README: all listed values are machine-learned estimates of what the stated method would give and should not be cited as calculations or measurements. Some random noise has been added.

For the interfacial work of separation (both surfaces relaxed, impurity retained by the one that binds it more strongly) of an overlayer of CuAu(101) on anti-CdI2-structured Ta2C(01-11) with 0.88 ML of Cl at the buried interface (remark: this method has passed no lab check, and failed one on pairs that react), ML-estimated r²SCAN+rVV10 yields about 1.8 J m-2.
With exchange and correlation described by ML-estimated DFT (r2SCAN), the relaxed film-substrate work of separation for an overlayer of Rh(111) on β-NaFeO2-structured LiGaO2(010) with Si at an areal density of 10.0 nm^-2 at the buried interface (remark: not checked against measurements) is about 1.1 J m-2.
The work of adhesion (energy per area to part the interface into relaxed surfaces, leaving the impurity where the energy is lower) obtained with ML-estimated DFT (r2SCAN) for a layer of Au(111) on a substrate of Mo-terminated A15-structured Mo3Si(001) with F at a coverage of 1 ML sandwiched between them (remark: not checked against measurements) is 0.2 J m-2.
The ML-estimated DFT (r2SCAN) data give the bulk-to-interface transfer energy (dopant energy at the best interface site minus that in the semiconductor) for interstitial Cl placed at the NbCr2-on-Si(111) interface (remark: an idealized interface) as about -3.1 eV.
Evaluating the interfacial segregation energy for interstitial Ta located at the SiGe(110)/TiRh3 (relaxed from COD 1537861) boundary (remark: an idealized interface) with ML-estimated DFT (r2SCAN) gives -1.8 eV.
